According to ML-r2SCAN with HSE06 band edges, a substitutional C impurity at the As site in pyrite-type platinum diarsenide (remark: further charges may be stable) has an acceptor ionization energy (-/0) of 0.0 eV. At the ML-hybrid DFT (HSE06) level, a substitutional C impurity at the O site in Bi₂O₃ (bismuth(III) oxide) (Pbcn, orthorhombic) (remark: further charges may be stable) shows an acceptor ionization energy (-/0) of 2.2 eV. According to ML-hybrid DFT (HSE06), a substitutional La impurity at the Th site in ThNBr (thorium nitride bromide) (P4/nmm, tetragonal) (remark: further charges may be stable) has an acceptor ionization energy (-/0) of 0.3 eV. According to ML-DD-RSH-CAM, a substitutional N impurity at the Se site in Ge₄Se₉ (Pca2₁, orthorhombic) (remark: further charges may be stable) has an acceptor ionization energy (-/0) of 1.4 eV. According to ML-hybrid DFT (HSE06), a missing O atom in LiO₄ScV (Cmcm, orthorhombic) (remark: further charges may be stable) has an acceptor ionization energy (-/0) of 2.5 eV. According to ML-r2SCAN with HSE06 band edges, Nb vacancy in Au3NbSe2S2 (Cmm2) (remark: further charges may be stable) has an acceptor ionization energy (-/0) of 0.6 eV. At the ML-r2SCAN with HSE06 band edges level, a substitutional O impurity at the S site in CuKS (Pnma, orthorhombic) (remark: further charges may be stable) shows an acceptor ionization energy (-/0) of 3.1 eV. At the ML-r2SCAN with HSE06 band edges level, Zr on Mg's site in MgHgSi2P4 (I-4) (remark: further charges may be stable) shows an acceptor ionization energy (-/0) of 2.1 eV. At the ML-r2SCAN with HSE06 band edges level, a substitutional Pd impurity at the La site in LaAlO₃ (LAO) (R3̄c, rhombohedral) (remark: further charges may be stable) shows an acceptor ionization energy (-/0) of 1.8 eV. At the ML-r2SCAN with HSE06 band edges level, a substitutional F impurity at the S site in GaLu₅S₉ (P1̄, triclinic) (remark: further charges may be stable) shows an acceptor ionization energy (-/0) of 2.8 eV. According to ML-r2SCAN with HSE06 band edges, Ni on Nb's site in CsNb3O8 (Cmcm) (remark: further charges may be stable) has an acceptor ionization energy (-/0) of 2.0 eV. At the ML-hybrid DFT (HSE06) level, Mo on Sb's site in TbPtSb (F-43m) (remark: further charges may be stable; 4f levels left out) shows an acceptor ionization energy (-/0) of 0.3 eV. According to ML-hybrid DFT (HSE06), a missing Zn atom in α-BaP₂Zn₂ (remark: further charges may be stable) has an acceptor ionization energy (-/0) of 0.0 eV. At the ML-hybrid DFT (HSE06) level, a missing F atom in F₈RaY₂ (C2/m, monoclinic) (remark: further charges may be stable) shows an acceptor ionization energy (-/0) of 8.4 eV. According to ML-r2SCAN with HSE06 band edges, a substitutional Cl impurity at the S site in AlCuS₄Zn₂ (I4̄2m, tetragonal) (remark: further charges may be stable) has an acceptor ionization energy (-/0) of 2.8 eV. At the ML-hybrid DFT (HSE06) level, a substitutional As impurity at the Te site in beta-tellurium trioxide (remark: further charges may be stable) shows an acceptor ionization energy (-/0) of 1.0 eV. At the ML-r2SCAN with HSE06 band edges level, a P interstitial in Mg₂P₃Sb (Cmc2₁, orthorhombic) (remark: further charges may be stable) shows an acceptor ionization energy (-/0) of 1.3 eV. At the ML-DD-RSH-CAM level, a substitutional Ti impurity at the Nb site in YNbO₄ (yttrium niobate) (C2/c, monoclinic) (remark: further charges may be stable) shows an acceptor ionization energy (-/0) of 1.7 eV. At the ML-r2SCAN with HSE06 band edges level, a substitutional C impurity at the As site in As₂Mg (I4₁22, tetragonal) (remark: further charges may be stable) shows an acceptor ionization energy (-/0) of 0.5 eV. According to ML-r2SCAN with HSE06 band edges, a substitutional Cu impurity at the Nb site in Ba₂InNbO₆ (barium indium niobate) (Fm3̄m, cubic) (remark: further charges may be stable) has an acceptor ionization energy (-/0) of 1.3 eV. According to ML-hybrid DFT (HSE06), Y vacancy in Y3Ag4InS8 (P-1) (remark: further charges may be stable) has an acceptor ionization energy (-/0) of 0.2 eV. At the ML-DD-RSH-CAM level, a substitutional N impurity at the Sb site in KSb (P2₁/c, monoclinic) (remark: further charges may be stable) shows an acceptor ionization energy (-/0) of 1.5 eV. At the ML-hybrid DFT (HSE06) level, Cd vacancy in Cd3TeSe2 (Cc) (remark: further charges may be stable) shows an acceptor ionization energy (-/0) of 0.6 eV. At the ML-r2SCAN with HSE06 band edges level, a substitutional Mg impurity at the Sc site in AlB₆Ba₆O₁₈Sc (R3̄, rhombohedral) (remark: further charges may be stable) shows an acceptor ionization energy (-/0) of 1.3 eV.